Output of a DFT surrogate for possibly hypothetical materials (not first-principles results)

Crystal & Symmetry & Case & Theory & Remark & Result \\
\hline
manganese monosilicide on top of zinc oxide (0001) & - & - & ML-r2SCAN with HSE06 band edges & this method failed a lab check & φBn -0.52 eV \\
CdMnAs₄O₁₂ & Pm, no. 6 & - & ML-r2SCAN+U & - & bulk modulus B0 83 GPa \\
titanium ditelluride/monolayer WSSe (Se side down) & - & - & ML-r2SCAN+rVV10 & - & unrelaxed W_sep 0.28 J m-2 \\
Ba₂Be₂HfO₆ & C2/m, no. 12 & - & ML-r²SCAN & - & bulk modulus B0 105 GPa \\
C₁₃H₁₇N₇O & P-1, no. 2 & - & ML-r2SCAN+rVV10 & - & formation enthalpy -0.08 eV atom⁻¹ \\
UMn6Ge6 & Immm & - & ML-r²SCAN & without LO-TO splitting & top zone-centre optical mode 296 1/cm \\
Fd-3m Mg2GeO4(110) on Fm-3m MgO(100) & - & - & ML-r2SCAN+rVV10 with HSE06 band edges & - & valence band offset of the film with respect to the substrate -1.41 eV \\
bcc elemental tantalum & - & dilute In solute & ML-r²SCAN & - & enthalpy of solution from the pure element 0.12 eV \\
Mo₅NiP₂ (110) surface & I4/mcm, no. 140 & - & ML-RPBE & - & hydrogen adsorption energy calculated with the RPBE functional -0.74 eV \\
SrRu₄Be₄ (100) surface & P4₂/n, no. 86 & - & ML-r²SCAN & - & surface energy σ 1.57 J m-2 \\
CsNbO₃ (cesium metaniobate) & Pm-3m, no. 221 & - & ML-r²SCAN & - & bulk modulus B0 169 GPa \\
amorphous As₅₈Se₄₂ & - & - & ML-r2SCAN+rVV10 & a learned potential made the glass & material density 4.49 g/cm3 \\
Nd₃S₂Cl₅ (010) surface & Pnma, no. 62 & - & ML-r2SCAN+rVV10 & 4f levels left out & valence band maximum below the vacuum level 6.97 eV \\
sodium chloride (100)/lanthanum lutetium oxide (001) stack & - & - & ML-r2SCAN+rVV10 with HSE06 band edges & - & valence band offset of the film with respect to the substrate -2.05 eV \\
amorphous SiBCaOxNy (Si:B:Ca = 73:15:12, O:N = 91:9) & - & - & ML-r2SCAN with HSE06's shift & a learned potential made the glass; this method failed a lab check & estimated Tauc gap 6.35 eV \\
CuAu (101) on aluminum nitride (10−10) & - & - & ML-r2SCAN+rVV10 with HSE06 band edges & - & φBn 3.32 eV \\
ScInTe₂ & R-3m, no. 166 & - & ML-r²SCAN & - & formation enthalpy -1.00 eV atom⁻¹ \\
germanium/amorphous Al₀.₅P₀.₅O₁.₂₂N₀.₅₂ interface & - & - & ML-r2SCAN with hybrid band edges & a learned potential made the glass; this method failed a lab check & conduction band offset of the insulator with respect to the semiconductor 3.68 eV \\
amorphous Ca₀.₆Si₀.₃₅P₀.₀₅O₁.₄₂₅ & - & - & ML-r2SCAN+rVV10 & a learned potential made the glass & formation energy E_f -3.22 eV atom⁻¹ \\
MnRh₂O₄ & P2₁2₁2, no. 18 & - & ML-r2SCAN+U & without LO-TO splitting & top zone-centre optical mode 640 1/cm \\
ThRh₅Zn₂ & Immm, no. 71 & neutral missing Th atom (V_Th), in the thorium-rich limit & ML-r²SCAN & - & energy of formation 5.68 eV \\
La₃₂Sn₂₃ & I-4, no. 82 & - & ML-r²SCAN & - & bulk modulus B0 48.1 GPa \\
amorphous La₀.₅₇Ba₀.₄₃O₁.₂₈₅ & - & - & ML-r2SCAN with HSE06's shift & a learned potential made the glass; this method failed a lab check & estimated Tauc gap 4.26 eV \\
Hf₅Sn₃ on top of zinc oxide (0001) & - & - & ML-r²SCAN & - & areal energy density of the interface -2.93 J m-2 \\